# Surrogate-model predictions for possibly hypothetical materials (not simulated directly)

Q: What does ML-r2SCAN meta-GGA give for Ga4 Ge1 Pd4 Pt4 Y4 (P-3m1, no. 164)?
A: The bulk modulus B0 is 127 GPa.

Task: estimate the ML-r2SCAN+rVV10 result for two-layer YTe2S (remark: this method failed a lab check).
Answer: work of adhesion 0.390 J/m^2